Machine-learning estimates for known or invented materials (not simulated directly):

At the ML-DFT (r2SCAN) level, Zr$_2$BiP (zirconium bismuth phosphide) [R3m] shows an ε$_2$^inter(0.75 eV) of 47.7.
According to ML-DFT (r2SCAN), MnFe$_3$CoMo$_3$Ir$_8$ [P4/mmm] has an ε$_2$^inter(0.75 eV) of 63.
At the ML-DFT (r2SCAN) level, Zr$_6$B$_{13}$IrRu$_{15}$ [Pm] shows an ε$_2$^inter(0.75 eV) of 22.0.
At the ML-DFT (r2SCAN) level, Pd$_2$Cu$_5$B$_4$ (palladium copper boride) [Pbam] shows an ε$_2$^inter(0.75 eV) of 41.5.
At the ML-r2SCAN+rVV10 level, Ac2RhCu [R3m] shows an ε$_2$^inter(0.75 eV) of 39.1.
At the ML-DFT (r2SCAN) level, intermetallic YIr$_3$Re$_4$ [P2/m] shows an ε$_2$^inter(0.75 eV) of 56.
At the ML-DFT (r2SCAN) level, Ta3NbSe16 [P4/nmm] shows an ε$_2$^inter(0.75 eV) of 9.4.
At the ML-DFT (r2SCAN) level, Y$_6$Mo$_2$NB$_3$ [C2/m] shows an ε$_2$^inter(0.75 eV) of 33.9.
According to ML-DFT (r2SCAN), ordered Ti$_3$Al$_{1.5}$In$_{0.5}$Bi$_5$ [P$\bar{4}$m2] has an ε$_2$^inter(0.75 eV) of 28.7.
According to ML-DFT (r2SCAN), intermetallic Ti$_2$NiSr [P4/mmm] has an ε$_2$^inter(0.75 eV) of 38.5.
According to ML-r2SCAN+rVV10, intermetallic Sr$_3$Ni [Cmcm] has an ε$_2$^inter(0.75 eV) of 41.7.
According to ML-DFT (r2SCAN), Ti5Mn4Ir [P4/mmm] has an ε$_2$^inter(0.75 eV) of 46.6.